Approximate values: calculated results with some random noise added.

For the vanadium–vacancy pair moving on the W sublattice in bcc tungsten (Im-3m), approximate r2SCAN meta-GGA gives the activation energy for diffusion as 5.27 eV.
Evaluating the binding energy Eb for neutral defects (positive means attraction) for the Mg–P complex (Mg_{In}–P_{In}) in cubic indium phosphide (F-43m) with approximate HSE06 hybrid DFT gives about 1.22 eV.
Going by approximate r2SCAN+rVV10, the work per unit area to separate the interface into two free surfaces for Te (10-10) (P3_121)/GeS (100) (Pnma) should be about 0.3 J/m².
In the case of the La–Ti complex (La_{Zr}–Ti_{Zr}) in monoclinic zirconia, the binding energy Eb for neutral defects (positive means attraction) from approximate HSE06 hybrid DFT is about 0.48 eV.
System: the C–H complex (C_{N}–H_{i}) in sinoite (disilicon dinitride oxide) (remark: C_N–H_i(-2) is lower with its parts further apart); functional: approximate HSE06 hybrid DFT; metastable (-1/-2) level relative to the valence band maximum: 3.88 eV.
The entry for the N–vacancy complex (N_{O}–V_{Sc}) in C-type scandium oxide records the approximate HSE06 hybrid DFT (0/-3) level's depth below the conduction band minimum as 2.48 eV.
